compound & case & theory & remark & formation energy ΔE$_{f}$ with the Fermi level at the center of the bandgap [eV] \\
\hline
triclinic magnesium pyroborate & H at an interstitial site, in the growth that favours it most & ML-r2SCAN with HSE06 band edges & further charges may be stable & 1.7 \\